crystal, theory, remark, unrelaxed work of separation [J/m²]
Pt3Tl on amorphous Al2O3 with 2 O/nm² between them, ML-r²SCAN, a learned potential made the glass, 1.40
RuSc on amorphous ZrO2 with 7 O/nm² between them, ML-r²SCAN, a learned potential made the glass, 4.06
"interface between crystalline Ti3WP4 and a-HfSiO4, with 4.5 interfacial O atoms per nm²", ML-r²SCAN, a learned potential made the glass, 2.03
ScTi on amorphous ZrO2, ML-r²SCAN, a learned potential made the glass, 4.91
interface between crystalline Si3Ti and a-Al2O3, ML-r²SCAN, a learned potential made the glass, 1.57
interface between largely disordered Mo3Ir and a-HfO2, ML-r²SCAN, a learned potential made the glass, 3.03
"interface between largely disordered NbHf and a-Al2O3, with 7 interfacial O atoms per nm²", ML-r²SCAN, a learned potential made the glass, 2.62
interface between Cu3Os and a-HfO2, ML-r²SCAN, a learned potential made the glass, 1.41
"interface between crystalline ZrAlC2 and a-HfO2, with 4.5 interfacial O atoms per nm²", ML-r²SCAN, a learned potential made the glass, 3.42
interface between CoTi and a-SiO2, ML-r²SCAN, a learned potential made the glass, 2.29
In3Re on amorphous ZrO2, ML-r²SCAN, a learned potential made the glass, 0.51
interface between largely disordered CdPt and a-ZrO2, ML-r²SCAN, a learned potential made the glass, 1.38